Learned estimates of DFT results (not simulated directly).

Calculations on tetragonal intermetallic SrCa2Sc6Bi27 (P4/mmm, tetragonal) with ML-r2SCAN+rVV10 yield a G of 12.7 GPa. With ML-r2SCAN+rVV10, we obtain for amorphous Hf27.1Lu13.4O29.7N29.7 (remark: a learned potential made the glass) a formation energy E_f of -2.71 eV per atom.